These calculated values have been blurred a little, so none is exact

Calculations on interstitial S (S_{i}) diffusion in 3C-silicon carbide in F-43m (charge state 0) with approximate r²SCAN (remark: r2SCAN's barrier changed by +0.32 eV from the smaller supercell to the larger, so it may not be converged in the cell's size) yield a 3D migration barrier of 1.43 eV.